Estimates for ideal, clean interfaces

{"formula": "hexagonal MoTe₂(0001) with a rhombohedral MgPdF₆(0001) overlayer", "xc": "ML-r2SCAN+rVV10", "work of separation [J/m²]": 0.64}
{"formula": "P6/mmm YCu5(10-10) on Pnma TiSi(210)", "xc": "ML-r2SCAN+rVV10", "work of separation [J/m²]": 2.62}